Machine-learning estimates for materials that may not exist (not simulated directly)

As migration by the interstitial mechanism in TlMnAs3S6 (P31c) (charge: 1, path: the easiest) was studied in ML-HSE06 on a learned potential's paths, where its migration barrier equals 0.6 eV. Within ML-r²SCAN+rVV10 on a learned potential's paths, La vacancy hopping in La1 Sc3 Se6 (P2₁/m) (ion charge: 3, path: the easiest) is found to have a migration barrier of 1.5 eV. O vacancy hopping in O13 Rb2 Ti6 (C2/m) (ion charge: 2, path: the easiest) was studied in ML-r²SCAN on a learned potential's paths, where its migration barrier equals 0.9 eV. Mg diffusing interstitially in Ge2 La4 Mg5 (Imm2) (path: the easiest) was studied in ML-r²SCAN on a learned potential's paths, where its migration barrier equals 0.4 eV. Within ML-HSE06 on a learned potential's paths, O migration by the vacancy mechanism in Sr2MnHfO6 (Fm-3m) (charge: -2, path: the easiest) is found to have a migration barrier of 0.9 eV. Within ML-r²SCAN on a learned potential's paths, S vacancy hopping in Ge1 S4 Sc5 (I4/m) (path: the easiest) is found to have a migration barrier of 2.8 eV. Within ML-HSE06 on a learned potential's paths, Rb migration by the interstitial mechanism in RbTaP2Se6 (P1) (charge: 1, path: the easiest) is found to have a migration barrier of 0.5 eV. Zr diffusing interstitially in Hf1 O4 Zr1 (I4₁/a) (ion charge: 4, path: the easiest) was studied in ML-r²SCAN on a learned potential's paths, where its migration barrier equals 1.7 eV. Within ML-r²SCAN on a learned potential's paths, Ta vacancy hopping in Cr1 O7 Ta2 (I4̄m2) (path: the easiest) is found to have a migration barrier of 2.7 eV. Al diffusing interstitially in Al13 Co4 (C2/m) (path: the easiest) was studied in ML-r²SCAN on a learned potential's paths, where its migration barrier equals 0.5 eV. O vacancy hopping in O8 Os1 Ti3 (Immm) (path: the easiest) was studied in ML-r²SCAN on a learned potential's paths, where its migration barrier equals 1.3 eV. Within ML-r²SCAN on a learned potential's paths, Ca diffusing interstitially in As18 Ca10 Ge2 Si7 (I4̄2d) (ion charge: 3, path: the easiest) is found to have a migration barrier of 0.6 eV. Ag vacancy hopping in Ag2 Hg1 S4 Si1 (Pmn2₁) (ion charge: 1, path: the easiest) was studied in ML-HSE06 on a learned potential's paths, where its migration barrier equals 0.4 eV. Nb migration by the vacancy mechanism in Nb2C (P-3m1) (path: the easiest) was studied in ML-r²SCAN on a learned potential's paths, where its migration barrier equals 2.5 eV. Within ML-r²SCAN on a learned potential's paths, B vacancy hopping in B1 Ga1 (Cmcm) (path: the easiest) is found to have a migration barrier of 1.2 eV. Na migration by the vacancy mechanism in Na4Ta3NbO12 (R3) (charge: 1, path: the easiest) was studied in ML-HSE06 on a learned potential's paths, where its migration barrier equals 1.1 eV. Within ML-r²SCAN on a learned potential's paths, Co diffusing interstitially in Co3 W1 (Fm3̄m) (path: the easiest) is found to have a migration barrier of 0.4 eV. Within ML-HSE06 on a learned potential's paths, O vacancy hopping in M′-type NdTaO₄ (ion charge: -2, path: the easiest) is found to have a migration barrier of 0.9 eV. Within ML-r²SCAN on a learned potential's paths, Mg vacancy hopping in Mg1 Ru1 (Pnma) (path: the easiest) is found to have a migration barrier of 0.5 eV. Cd diffusing interstitially in Cd2 Hg1 O3 (R3̄m) (ion charge: 2, path: the easiest) was studied in ML-r²SCAN on a learned potential's paths, where its migration barrier equals 0.3 eV. Ca vacancy hopping in Ca1 Hg1 Sb1 (P6₃mc) (path: the easiest) was studied in ML-r²SCAN on a learned potential's paths, where its migration barrier equals 1.4 eV. O vacancy hopping in Hf1 O8 Sn3 (I4̄2m) (ion charge: -2, path: the easiest) was studied in ML-HSE06 on a learned potential's paths, where its migration barrier equals 0.6 eV. Cd diffusing interstitially in Cd16 Pt1 Sr6 (Im3̄m) (path: the easiest) was studied in ML-r²SCAN on a learned potential's paths, where its migration barrier equals 0.2 eV. Within ML-HSE06 on a learned potential's paths, Be migration by the vacancy mechanism in BeS2 (C2/c) (path: the easiest) is found to have a migration barrier of 1.4 eV. Mg migration by the interstitial mechanism in MgSiN2 (Pna21) (charge: 2, path: the easiest) was studied in ML-HSE06 on a learned potential's paths, where its migration barrier equals 0.5 eV. Ca diffusing interstitially in Ca1 Ge1 Sb1 (P6₃/mmc) (path: the easiest) was studied in ML-r²SCAN on a learned potential's paths, where its migration barrier equals 0.4 eV. Within ML-r²SCAN+rVV10 on a learned potential's paths, Eu vacancy hopping in Eu4 I6 O1 (P6₃mc) (ion charge: 2, path: the easiest) is found to have a migration barrier of 1.8 eV. Within ML-HSE06 on a learned potential's paths, Ta migration by the vacancy mechanism in TaV3In4Sn4O24 (P3m1) (charge: 2, path: the easiest) is found to have a migration barrier of 3.0 eV. Within ML-r²SCAN on a learned potential's paths, Ir vacancy hopping in Al4 Ir5 Si1 (R3̄m) (path: the easiest) is found to have a migration barrier of 2.9 eV. Within ML-r²SCAN on a learned potential's paths, vanadium diffusing interstitially in Ni3 S4 V1 (P4̄3m) (path: the easiest) is found to have a migration barrier of 1.3 eV. Within ML-HSE06 on a learned potential's paths, O vacancy hopping in thoreaulite (SnTa₂O₆) (ion charge: -2, path: the easiest) is found to have a migration barrier of 1.1 eV. Mg vacancy hopping in Mg1 O3 Zr1 (R3̄) (ion charge: 2, path: the easiest) was studied in ML-HSE06 on a learned potential's paths, where its migration barrier equals 1.5 eV.